1. ZnNi2 (space group R3m): ML-r2SCAN ρ 9.03 g/cm3
2. SnPu3Na3S8 (space group R-3m): ML-r2SCAN interband imaginary permittivity ε″ at 2 eV 1.54